crystal  method  remark  result
crystalline Zr3W gate electrode on a-HfSiO4  ML-r²SCAN  a learned potential made the glass; this method failed a lab check  effective work function 3.9 eV
N0.8125Ge0.1875/InGaP (93.75% In) heterojunction on a (001) InP substrate  ML-HSE06 with spin–orbit coupling  this method failed a lab check  electron barrier from the first layer into the second -0.2 eV